Surrogate-model predictions

{"formula": "zinc monoselenide", "case": "vacancy-assisted diffusion of substitutional zirconium on zinc sites, charge state 0", "xc": "ML-predicted HSE06", "migration barrier [eV]": 1.66}
{"formula": "A-type lanthanum sesquioxide", "case": "defect pair of oxygen-site sulfur and lanthanum-site magnesium (SO–MgLa)", "xc": "ML-estimated HSE06", "remark": "shallow levels aren't counted", "(+/-) level relative to the valence band maximum [eV]": 2.28}
{"formula": "4H-carborundum", "sg": "P6₃mc", "case": "titanium hopping between interstitial positions, charge state +1", "xc": "surrogate r2SCAN", "migration barrier [eV]": 2.81}
{"formula": "gallium(III) antimonide", "case": "defect pair of gallium-site tin and gallium-site aluminum (SnGa–AlGa)", "xc": "ML-predicted HSE06", "pairing energy (EF at midgap, > 0 is attractive) [eV]": 0}
{"formula": "gallium mononitride", "case": "defect pair of a hydrogen interstitial and gallium-site molybdenum (Hᵢ–Mo_Ga)", "xc": "estimated HSE06", "pairing energy (EF at midgap, > 0 is attractive) [eV]": -0.02}
{"formula": "indium gallium zinc oxide", "sg": "P2/m", "case": "defect pair of zinc-site phosphorus and indium-site potassium (PZn–KIn), ordered alloy structure", "xc": "surrogate HSE06", "pairing energy (K_In⁰ + P_Zn³⁺ → (K_In–P_Zn)³⁺, > 0 is attractive) [eV]": 0.61}
{"formula": "h-BN", "sg": "P63/mmc", "case": "F on N's site next to La on B's site", "xc": "surrogate HSE06", "pairing energy (F_N⁻ + La_B⁰ → (F_N–La_B)⁻, > 0 is attractive) [eV]": 3.49}
{"formula": "zinc-blende ZnS", "sg": "F-43m", "case": "nitrogen hopping between interstitial positions, charge state -3", "xc": "ML-predicted r2SCAN", "migration barrier [eV]": 1.68}
{"formula": "ZnO", "sg": "P63mc", "case": "P migration by the vacancy mechanism, wurtzite, on O's site, paired with a vacancy of O, charge +3", "xc": "ML-r2SCAN", "migration barrier [eV]": 1.68}
{"formula": "α-quartz SiO2", "sg": "P3221", "case": "Ge on Si's site next to interstitial vanadium (V, which isn't a vacancy)", "xc": "ML-predicted HSE06", "pairing energy (Ge_Si⁰ + vanadiumᵢ²⁺ → (Ge_Si–vanadiumᵢ)²⁺, > 0 is attractive) [eV]": 0.09}
{"formula": "zinc-blende Si₀.₅Ge₀.₅", "case": "defect pair of an oxygen interstitial and germanium-site zinc (Oᵢ–Zn_Ge), ordered alloy structure", "xc": "ML-HSE06", "pairing energy (EF at the CBM, > 0 is attractive) [eV]": 0.07}
{"formula": "beta-trisilicon tetranitride", "sg": "P6₃/m", "case": "defect pair of an iron interstitial and nitrogen-site carbon (Feᵢ–C_N)", "xc": "surrogate HSE06", "pairing energy (C_N⁺ + Feᵢ⁺ → (C_N–Feᵢ)²⁺, > 0 is attractive) [eV]": 1.13}